Compound, Space group, Theory, Incompressibility [GPa]
VFeCo6, P4/mmm, ML-r2SCAN, 201
Ge3La2Th2, No. 199, ML-r2SCAN, 70